Estimates from a network trained on simulations for possibly hypothetical materials (not calculations).

PdIrGe (space group Fm-3m), (111) surface by ML-RPBE -> ΔE_C (RPBE) 2.61 eV
Dy5NiS4 (space group I4/m), (001) surface by ML-RPBE -> ΔE_N (RPBE) -1.06 eV
Ru7PtB16 (space group Imm2), (100) surface by an ML model of the study of adsorption in HSE06+D4 (starting from r²SCAN's structures) -> HSE06-D4 adsorption energy of OH -1.01 eV
Pd3GeSi5(10-12) surface (space group P3m1) by ML-RPBE -> ΔE_H (RPBE) -0.33 eV
Mg8Ni7IrRh8In8(112) surface (space group Pmm2) by ML-RPBE -> ΔE_O (RPBE) -0.30 eV
Zr2CuGe2 (space group P4/mbm), (211) surface by ML-RPBE -> ΔE_H (RPBE) -0.82 eV
BaRa3O4(021) surface (space group Cmmm) by an ML model of the study of adsorption in HSE06 (starting from r²SCAN+rVV10's structures) -> adsorption energy E_ads of CO calculated with the HSE06 hybrid functional -0.72 eV
Hf2Ga3(110) surface (space group I4/mmm) by an ML model of the study of adsorption in HSE06 (starting from r²SCAN's structures) -> ΔE_O* (HSE06) -1.81 eV
Ti8C3O2(112) surface (space group C2/m) by an ML model of the study of adsorption in HSE06+D4 (starting from r²SCAN's structures) -> energy of adsorption of oxygen from D4-corrected HSE06 -3.63 eV
YBi3O6 (space group R-3), (11-20) surface by ML-RPBE -> ΔE_O (RPBE) 2.71 eV
copper manganese arsenide (MnCuAs) (space group P4/nmm), (001) facet by an ML model of the study of adsorption in HSE06+D4 (starting from r²SCAN's structures) -> HSE06-D4 adsorption energy of CO -0.91 eV
MgCr4Se8(331) surface (space group F-43m) by ML-RPBE -> ΔE_N (RPBE) 1.15 eV
C7H4O3Pb(11-1) surface (space group P2_1/c) by ML-r2SCAN -> DFT-r2SCAN OOH adsorption energy 4.38 eV
MgMnZn6(100) surface (space group Pmm2) by ML-r2SCAN -> DFT-r2SCAN H2O adsorption energy -0.59 eV
nickel monoaluminide (NiAl) (space group P6_3/mmc), (10-10) facet by ML-RPBE -> ΔE_H (RPBE) -0.39 eV
La6FeTl2(20-1) surface (space group C2/m) by ML-r2SCAN -> DFT-r2SCAN OOH adsorption energy 1.29 eV